Compound, Method, Remark, Formation energy per atom [eV/atom]
"glassy Ca–P–Mg–O (26.1 at.% Ca, 12.2 at.% P, 2.4 at.% Mg and 59.2 at.% O)", ML-r2SCAN+rVV10, a learned potential made the glass, -3.13
glassy GeAsTeS (atomic ratio Ge:As:Te:S = 21:22:33:24), ML-r2SCAN+rVV10, a learned potential made the glass, -0.03